Machine-learning estimates (not first-principles results).

[ML-r2SCAN+rVV10] bilayer Mn3Te4 (remark: this method failed a lab check): work of separation = 0.51 J/m²
[ML-r2SCAN+rVV10] bilayer FeTe (remark: this method failed a lab check): work of separation = 0.32 J/m²
[ML-r2SCAN+rVV10] bilayer Ba2CuO2Cl2 (remark: this method failed a lab check): work of separation = 0.33 J/m²
[ML-r2SCAN+rVV10] 2L-HfNCl (SG 59) (remark: this method failed a lab check): work of separation = 0.25 J/m²
[ML-r2SCAN+rVV10] bilayer Hf3Te2 (remark: this method failed a lab check): work of separation = 0.46 J/m²
[ML-r2SCAN+rVV10] bilayer PtPd (remark: this method failed a lab check): work of separation = 0.48 J/m²
[ML-r2SCAN+rVV10] bilayer CrO2F2 (remark: this method failed a lab check): work of separation = 0.25 J/m²
[ML-r2SCAN+rVV10] bilayer NbTiSe4 (remark: this method failed a lab check): work of separation = 0.36 J/m²
[ML-r2SCAN+rVV10] bilayer CuInN2Se6 (remark: this method failed a lab check): work of separation = 0.27 J/m²
[ML-r2SCAN+rVV10] bilayer PdBr4 (remark: this method failed a lab check): work of separation = 0.25 J/m²
[ML-r2SCAN+rVV10] bilayer (BrO)2SeO4 (remark: this method failed a lab check): work of separation = 0.26 J/m²
[ML-r2SCAN+rVV10] 2L-Y2GeI2 (SG 166) (remark: this method failed a lab check): work of separation = 0.22 J/m²
[ML-r2SCAN+rVV10] bilayer CoNiSe4 (remark: this method failed a lab check): work of separation = 0.69 J/m²
[ML-r2SCAN+rVV10] bilayer AgNH3Br (remark: this method failed a lab check): work of separation = 0.33 J/m²
[ML-r2SCAN+rVV10] 2L-CdCl2 (SG 166) (remark: this method failed a lab check): work of separation = 0.18 J/m²
[ML-r2SCAN+rVV10] bilayer In2S5 (remark: this method failed a lab check): work of separation = 0.38 J/m²
[ML-r2SCAN+rVV10] bilayer CrNi2Te3 (remark: this method failed a lab check): work of separation = 0.39 J/m²
[ML-r2SCAN+rVV10] bilayer YSe3 (remark: this method failed a lab check): work of separation = 0.37 J/m²
[ML-r2SCAN+rVV10] bilayer HfTeSe (remark: this method failed a lab check): work of separation = 0.29 J/m²
[ML-r2SCAN+rVV10] bilayer GaGeTe3 (remark: this method failed a lab check): work of separation = 0.27 J/m²
[ML-r2SCAN+rVV10] bilayer AgC2As2H2S2Cl (remark: this method failed a lab check): work of separation = 0.31 J/m²
[ML-r2SCAN+rVV10] bilayer ScAgAs2Se6 (remark: this method failed a lab check): work of separation = 0.28 J/m²
[ML-r2SCAN+rVV10] bilayer CoI2 (remark: this method failed a lab check): work of separation = 0.22 J/m²
[ML-r2SCAN+rVV10] bilayer AuCTeH3O3 (remark: this method failed a lab check): work of separation = 0.33 J/m²